1. tetragonal Ca2Pd7CuP3 (I-4m2): ML-r2SCAN meta-GGA formation energy per atom -0.75 eV per atom
2. monoclinic Ag2GeSe2S (C2/c): ML-r2SCAN meta-GGA conduction-band effective mass 0.156 mₑ